Machine-learning estimates for known or invented materials.

We ran ML-r²SCAN+U on TaVO4 (P21/c) and found that its largest frequency gap in the phonon band structure is 25 cm-1.
We ran ML-r²SCAN+U on BaTlV$_2$O$_8$ (P$\bar{3}$) and found that its largest frequency gap in the phonon band structure is 299 cm-1.
When RbFe$_3$(SeO$_4$)$_2$(OH)$_6$ (R$\bar{3}$m) is calculated with ML-r²SCAN+U, the largest frequency gap in the phonon band structure is 2442 cm-1.
When AlAsO4 (I-4) is calculated with ML-DFT-r2SCAN, the largest frequency gap in the phonon band structure is 266 cm-1.
We ran ML-r²SCAN+rVV10 on Sn$_2$SeO (P2$_1$/m) and found that its largest frequency gap in the phonon band structure is 61 cm-1.
We ran ML-DFT-r2SCAN on BaF$_2$ (P4$_2$/mnm) and found that its largest frequency gap in the phonon band structure is 23 cm-1.
We ran ML-DFT-r2SCAN on SrB$_2$S$_4$ (Cccm) and found that its largest frequency gap in the phonon band structure is 104 cm-1.
When Zn2FeO4 (I41/acd) is calculated with ML-DFT-r2SCAN, the largest frequency gap in the phonon band structure is 0 cm-1.